Properties predicted by machine learning for known or invented materials.

We ran ML-DFT-r2SCAN on ZrW2 on GaN(000-1) and found that its interface energy is -0.8 J/m^2.
When the junction between Zn₀.₈₁₂₅Mg₀.₁₈₇₅O and Ga₀.₅Al₀.₅N, strained to AlP (101̄0) is calculated with ML-HSE06 + spin-orbit coupling (remark: this method failed a lab check), the valence band offset (Mg₀.₁₈₇₅Zn₀.₈₁₂₅O relative to Al₀.₅Ga₀.₅N) is 0.3 eV.
We ran ML-r2SCAN with HSE06's shift on amorphous Ta₀.₅₃Si₀.₃₅Hf₀.₁₂O₂.₂₇ (remark: a learned potential made the glass; this method failed a lab check) and found that its predicted Tauc gap energy E_T is 5.0 eV.
When the Pb(111)/PbI₂ monolayer junction is calculated with ML-r2SCAN+rVV10, the work of separation without relaxation is 0.3 J/m^2.
We ran ML-r2SCANh on monoclinic LaSmSiS₅ (No. 14) (remark: without LO-TO splitting) and found that its top zone-centre optical mode is 573 cm^-1.
We ran ML-r2SCAN+rVV10 on triclinic Zn₈Sb₂AsPI₄ (No. 2) and found that its ΔE_f is -0.3 eV/atom.
When rhombohedral Hf₄Ge₄H (No. 160) is calculated with ML-DFT-r2SCAN, the ΔE_f is -0.6 eV/atom.
When the rhombohedral NiPd₃O₆(112̄0) surface (No. 146) is calculated with ML-DFT-r2SCAN, the ionization energy is 6.3 eV.
When NbVSiO5 (C2/c) (at 300 K) is calculated with ML-r2SCAN+U, the lattice thermal conductivity κ_l in the absence of isotopic disorder is 11 W/mK.
When SrY₂O₄(101) contacted by NiB(111), fit 3 is calculated with ML-r2SCAN+rVV10 with HSE06 band edges (remark: this method failed a lab check), the Schottky barrier height for electrons is 2.2 eV.
We ran ML-r2SCAN+rVV10 on monoclinic CaAcAgTe₃ (No. 11) and found that its rigidity modulus is 19 GPa.
When the trigonal TaAsO₂(0001) surface (No. 164) is calculated with ML-DFT-r2SCAN, the electron work function is 5.2 eV.
When Ni₃Be on an a-HfO₂ substrate, with 2 interfacial O atoms per nm² is calculated with ML-DFT-r2SCAN (remark: a learned potential made the glass; this method failed a lab check), the effective workfunction Φ_eff is 4.5 eV.
We ran ML-DFT-r2SCAN on the (001) surface of La2RuInC (P4/mmm) and found that its electron work function is 3.3 eV.
When a neutral N vacancy in Hf2SnN (R-3m) (N-rich) is calculated with ML-DFT-r2SCAN, the ΔE_f is 3.5 eV.
When Oᵢ migration in tetragonal zirconium orthogermanate (No. 119) (path: the easiest) is calculated with ML-HSE06 on a learned potential's paths, the barrier height for migration is 1.1 eV.
We ran ML-DFT-r2SCAN on orthorhombic SrCa₂Ru (No. 63) and found that its plasma frequency is 2.3 eV.
We ran ML-DFT-r2SCAN on GePd2In3 (P6/mmm) and found that its predicted band gap is 0.0 eV.
When triclinic La₃NbO₇ (No. 2) is calculated with ML-DFT-r2SCAN, the conduction-band effective mass is 2.7 m_e.
We ran ML-DFT-r2SCAN on tetragonal Sr₆Al₂Zn₂Au (No. 86) (remark: without LO-TO splitting) and found that its top zone-centre optical mode is 236 cm^-1.
When monoclinic RbFeNbO₆ (No. 5) is calculated with ML-r2SCAN+U, the m_h is 10 m_e.
When the PtTe/ZrSe₂ monolayer junction is calculated with ML-r2SCAN+rVV10, the work of separation without relaxation is 0.3 J/m^2.
We ran ML-DFT-r2SCAN on crystalline MoVN₂ on an a-HfO₂ substrate, with 2 interfacial O atoms per nm² (remark: a learned potential made the glass) and found that its ideal work of separation with unrelaxed surfaces is 3.1 J/m^2.
When monoclinic AgCuAlF₆ (No. 4) is calculated with ML-DFT-HSE06, the ε_∞ is 2.3.
We ran ML-DFT-r2SCAN on the (001) surface of LaCuO2(O2) (P-1) (from the bulk band edges) and found that its ionization energy is 5.9 eV.
When monolayer PtTe2 on Cd(0001) is calculated with ML-r2SCAN+rVV10, the work of separation without relaxation is 0.6 J/m^2.
When Ta4Ti7Ir2C10 (P1) is calculated with ML-r2SCAN+D4, the predicted band gap is 0.0 eV.
When amorphous Mg₀.₅₅Si₀.₂₅Y₀.₂O₁.₃₅ is calculated with ML-DFT-r2SCAN (remark: a learned potential made the glass), the static relative permittivity is 11.
We ran ML-DFT-r2SCAN on the orthorhombic LaPd₅In₂(114) surface (No. 71) and found that its ΔE_O* (r2SCAN) is -0.4 eV.
When trigonal GaCeF₆ (No. 163) is calculated with ML-r2SCAN+U, the conduction-band effective mass is 47 m_e.
When tetragonal Ga₇CdAs₂ (No. 139) is calculated with ML-DFT-r2SCAN, the rigidity modulus is 16 GPa.
We ran ML-DFT-r2SCAN on the (10-10) surface of CdGe2S (P-62m) and found that its ionization energy is 4.7 eV.